Estimated by a model fitted to DFT

We ran estimated HSE06 on Sr replacing a Si atom next to a F atom at an interstitial site in α-quartz SiO2 and found that its binding energy (attraction positive) for Sr_Si(0) + F_i(-1) → Sr_Si–F_i(-1) is 2.01 eV. When the 1NN complex of Lu on the Hf sublattice with interstitial Ni in monoclinic HfO2 in P21/c is calculated with ML-HSE06, the pair binding energy (Lu_Hf(-1) + Ni_i(+1) → Lu_Hf–Ni_i(0)) is 0.43 eV. We ran ML-HSE06 on the nearest-neighbour configuration of Ta substituting for Al and substitutional B on the Al site in wurtzite AlN and found that its binding energy of the -2 complex is 0.73 eV. We ran estimated HSE06 on the In_Si-O_i pair in 4H-SiC in P63mc and found that its complex binding energy with E_F at mid-gap is -0.06 eV. We ran surrogate HSE06 on Cl substituting for O next to Si replacing an O atom in monoclinic ZrO2 and found that its binding energy (Fermi level at the conduction band's bottom) is 0.44 eV. When a P atom occupying a Ge site paired with Zn in place of one Si atom in zinc-blende SiGe in F-43m (an ordered alloy) is calculated with ML-HSE06, the equilibrium binding energy at mid-gap is 1.17 eV. We ran ML-HSE06 on a complex of interstitial Li and the N-on-O substitution at nearest-neighbour separation in cubic In2O3 and found that its equilibrium binding energy at the host's own trapped hole's level is -1.44 eV. When Al on Y's site next to interstitial Cu in cubic Y2O3 in Ia-3 is calculated with estimated HSE06, the energy lowering upon pairing, Al_Y(0) + Cu_i(+2) → Al_Y–Cu_i(+2) is 0.92 eV. We ran estimated HSE06 on Sr replacing a Mg atom paired with a Li_i interstitial in rock-salt MgO and found that its binding energy at E_F = the valence band's top is -0.2 eV. When Zr on the Ga sublattice and one O atom in place of a host N atom side by side in wurtzite GaN is calculated with estimated HSE06, the complex binding energy for total charge 0 is -0.15 eV. When a nearest-neighbor pair of a fluorine atom occupying an oxygen site and beryllium at a titanium site in anatase TiO2 is calculated with estimated HSE06, the binding energy associated with Be_Ti(+1) + F_O(+1) → Be_Ti–F_O(+2) is 0.34 eV. When a Na atom at an interstitial site beside Ga substituting for C in diamond (C) is calculated with estimated HSE06, the complex binding energy with E_F at mid-gap is 1.36 eV. We ran surrogate HSE06 on Zn on the La sublattice in the first coordination shell of C occupying one La site in hexagonal La2O3 and found that its binding energy (positive if they attract) (C_La(-5) + Zn_La(-1) → C_La–Zn_La(-6)) is 0.04 eV. We ran ML-predicted HSE06 on the Ga_Ca-V_F pair in fluorite CaF2 and found that its binding energy evaluated at the conduction band's bottom is 1.14 eV. When In on Si's site next to interstitial vanadium (V, which isn't a vacancy) in diamond cubic Si in Fd-3m is calculated with ML-predicted HSE06, the binding energy of the complex for In_Si^{-} + vanadium_i^{2+} ⇌ (In_Si–vanadium_i)^{+} (energy released on pairing) is 1.12 eV. When interstitial Li beside a P atom occupying a Cu site in Cu2O in Pn-3m is calculated with ML-HSE06, the binding energy evaluated at the conduction band's bottom is 0.13 eV. When the C_i-O_i pair in β-Si3N4 is calculated with surrogate HSE06, the binding energy of the 0 complex is 3.26 eV. When a sulfur atom occupying an oxygen site next to antimony on the gallium site in beta-Ga2O3 is calculated with ML-predicted HSE06, the binding energy (positive if they attract) (Fermi level at mid-gap) is -0.03 eV. When interstitial Cl beside a S_O substitution in rutile GeO2 in P42/mnm is calculated with estimated HSE06, the reaction energy gain for S_O(0) + Cl_i(+1) → S_O–Cl_i(+1) is 0.42 eV. We ran ML-estimated HSE06 on the Se_As-Sn_Ga pair in zinc-blende GaAs and found that its binding energy of the pair in charge state 0 is 0.16 eV. We ran surrogate HSE06 on Hf on the Al sublattice and Nb substituting for Al on neighbouring sites in alpha-Al2O3 in R-3c and found that its equilibrium binding energy at mid-gap is -0.2 eV. We ran ML-HSE06 on an interstitial Cu atom paired with Si at a site normally held by Hf at nearest-neighbour distance in HfZrO4 in Pc (an ordered alloy) and found that its fixed-charge binding energy for Si_Hf(0) + Cu_i(-1) → Si_Hf–Cu_i(-1) is 1.56 eV. We ran ML-predicted HSE06 on the nearest-neighbour configuration of a vacancy on the Si sublattice and Re substituting for Hf in hafnon, HfSiO4 and found that its binding energy of the pair in charge state +2 is 1.17 eV. When the Be_Ti-F_i pair in antiferrodistortive SrTiO3 is calculated with estimated HSE06, the binding energy (positive if they attract) (Be_Ti(0) + F_i(-1) → Be_Ti–F_i(-1)) is 1 eV.